Predictions of a model fitted to DFT for real and hypothetical materials (not first-principles results):

With ML-r²SCAN+rVV10, we obtain for Bi12 Sb1 Te4 Y3 (space group No. 164) a SOC-corrected cohesive energy of 2.92 eV atom⁻¹.